| Crystal | Symmetry | Case | Theory | Remark | Result |
|---|---|---|---|---|---|
| Ta$_{3}$Be$_{3}$CoNiPdPt | I$\bar{4}$m2 | - | ML-r²SCAN | - | R at λ = 633 nm 52.7 % |
| ZrRh$_{4}$B$_{4}$ | P4$_{2}$/n | - | ML-r²SCAN | - | largest intraband plasma frequency 3.01 eV |
| Si$_{16}$H$_{18}$N$_{4}$O$_{2}$ | P$\bar{1}$ | - | ML-r2SCAN + SOC | - | spin-orbit-induced spin splitting in the valence band 0.00 meV |
| ScAlGeB6 | Cm | - | ML-r2SCAN+rVV10 | - | stiffness matrix element C$_{44}$ 89.0 GPa |
| Ca$_{16}$La$_{6}$Zn$_{32}$Br$_{3}$ | P2$_{1}$/m | - | ML-r²SCAN | - | RMS Fermi velocity 2.86 ×10⁵ m/s |
| Y$_{2}$SiPt$_{5}$Rh$_{2}$ | C2 | - | ML-r²SCAN | - | imaginary dielectric function ε$_{2}$ (interband only) at 2 eV 23.8 |
| Sr$_{2}$AuMn$_{3}$Ge$_{4}$ | P$\bar{4}$m2 | - | ML-r²SCAN | - | daylight transmission at 10 nm thickness 29.0 % |
| LuAgSn | P$\bar{6}$2m | - | ML-r²SCAN | - | v$_{l}$ 3.82 km s⁻¹ |
| Sc$_{4}$Sb$_{3}$P | Cmmm | - | ML-r²SCAN | - | density of states at the Fermi level with spin-orbit coupling 0.157 per eV per atom |
| Sc$_{2}$AlGa$_{3}$Pd$_{6}$ | Cmmm | - | ML-r²SCAN | - | v$_{l}$ 4.84 km s⁻¹ |
| Sc$_{8}$Ta$_{3}$Nb$_{9}$Al$_{4}$O$_{48}$ | C2/c | T/K = 300 | ML-r²SCAN | - | κ$_{lat}$ 4.0 W/m·K |
| bct In(101)/hexagonal Ru(10$\bar{1}$0) interface, coincidence cell 2 | - | - | ML-r2SCAN+rVV10 | - | V$_{CPD}$ -0.86 eV |
| HoC3Br5Cl12O6F | #62 | - | ML-r2SCAN+rVV10 | - | ΔE(VB1–VB2) 0.003 eV |
| Y$_{4}$Ni$_{8}$PdW$_{2}$Au$_{5}$ | Pmm2 | - | ML-r²SCAN | - | minimum Drude plasma frequency over polarization directions 1.91 eV |
| SrCaPdGa | R3m | - | ML-r2SCAN+rVV10 | - | bulk modulus 25 GPa |
| Ce$_{3}$Zr$_{9}$C$_{8}$N$_{4}$ | Pmm2 | - | ML-r²SCAN | - | paramagnetic Curie temperature θ$_{p}$ 51 K |
| Pb$_{5}$La$_{2}$S$_{8}$ | C2/m | - | ML-r2SCAN+rVV10 and r2SCAN | - | polaronic hole mass 0.68 mₑ |
| C$_{2}$H$_{8}$N$_{2}$O$_{3}$ | Pna2$_{1}$ | - | ML-r2SCAN+rVV10 shifted to the HSE06 gap | - | V-number 51.7 |
| HgZnSe$_{2}$ | P3m1 | - | ML-r2SCAN+rVV10 and r2SCAN | - | E$_{bind}$ of the hole polaron 18.3 meV |
| MgPdPt2Ga | Cmcm | - | ML-r²SCAN | - | daylight transmission at 10 nm thickness 28.2 % |
| SrMg$_{2}$(PO$_{4}$)$_{2}$ | P$\bar{3}$m1 | - | ML-r²SCAN | - | m$_{e}$* in the ab plane 0.51 mₑ |
| AgCoCr$_{4}$Te$_{8}$ | F$\bar{4}$3m | - | ML-r²SCAN | - | Debye temperature (Θ$_{D}$) 199 K |
| HgCdTe2 | P3m1 | Li on Cd's site, in the growth that favours it most | ML-r2SCAN+rVV10 with HSE06 band edges | further charges may be stable | formation energy in the 0 charge state with the Fermi level at the valence band maximum 0.57 eV |
| Sc2Hf2O7 | Fd-3m | - | ML-r²SCAN | - | specific heat at constant volume at 298 K 0.379 J g⁻¹ K⁻¹ |